La2Zn2Si (space group Cmmm, #65); ML-r²SCAN; imaginary dielectric function ε2 (interband only) at 3 eV 11.3
SeOF2 (space group Pmn2_1, #31); ML-r2SCAN+rVV10; m*_DOS,h 3.68 m_0
CsH2PO4 (space group P2_1, #4); ML-HSE; crystal density 3.12 g/cc
Ba3YAcS6 (space group R-3c, #167); ML-r2SCAN+rVV10; highest zone-centre LO frequency 309 cm⁻¹
ZrMo2O8 (space group P-3m1, #164); ML-r2SCAN+rVV10 and r2SCAN; electron effective mass including polaronic renormalisation 1.86 m_0
ThRhSn (space group F-43m, #216); ML-r2SCAN+rVV10; largest phonon band gap 0 cm⁻¹
Sc6Bi3SeS2 (space group C2/m); ML-r²SCAN; reflectance at a wavelength of 633 nm 41.0 %
BaSrSb4O12 (space group Pnma); ML-GW (G0W0@r2SCAN); estimated lowest direct bandgap including spin-orbit interaction 4.31 eV